A fitted model's guesses for materials that may not exist:

tetragonal Cu2BeGeS4 in #121 / ML-r2SCAN+rVV10 / electron effective mass: 0.46 m_e
tetragonal Cs2HgSnS4 in #121 / ML-HSE06 with spin-orbit coupling where it matters, over all directions / electron effective mass: 0.40 m_e